Values estimated by a neural network for materials that may not exist (not first-principles results):

Compound, Symmetry, System, Functional, Remark, Result
a-SiO2/a-HfO2 interface with Pr–Ti oxide interlayer (cation ratio 50:50), -, -, ML-r²SCAN, a learned potential made the glass; this method failed a lab check; the HfO2 is largely crystalline, threshold voltage shift ΔVth -0.325 V
Li2PdF6, Fm-3m, S on F's site, ML-r2SCAN with HSE06 band edges, further charges may be stable, ε(0/-1) − Ev 4.20 eV
Ge39Te30Se28Sb3 glass, -, -, ML-r²SCAN, a learned potential made the glass, static dielectric constant 21.8
La3Pt8Ga3, #71, (130) slab, ML-r2SCAN+rVV10, -, γ_surf 1.42 J m⁻²
rock-salt HoAs (100) contact to rhombohedral KPrTe2 (10-14), -, -, ML-r2SCAN+rVV10 with HSE06 band edges, this method failed a lab check; 4f levels left out, n-type Schottky barrier height 0.75 eV
MgCu7Si2, #139, -, ML-r²SCAN, -, plasma frequency ωp 6.74 eV
Hf2TiNi6Pt6, #166, -, ML-r²SCAN, -, plasma frequency ωp 2.63 eV
amorphous In62Sn22Al9Hf7 oxide, -, -, ML-r2SCAN+rVV10, a learned potential made the glass, elastic modulus 117 GPa
Nb2Rh2InSb, #122, "(101) slab, from the bulk band edges", ML-HSE06, -, valence band maximum below the vacuum level 4.49 eV
two-layer Nb2TaTe2, -, -, ML-r2SCAN+rVV10, this method failed a lab check, work of separation W_sep 0.414 J m⁻²
MnPd3In2, Cmmm, (110) surface, an ML model of the study of adsorption in HSE06 (starting from r2SCAN's structures), -, energy of nitrogen adsorption with the Heyd–Scuseria–Ernzerhof (HSE06) functional 0.97 eV
trigonal La2O3 (0001)/hexagonal MnTe (0001) interface, -, -, ML-r2SCAN+rVV10 with HSE06 band edges, -, valence band offset Ev(La2O3) − Ev(MnTe) -0.92 eV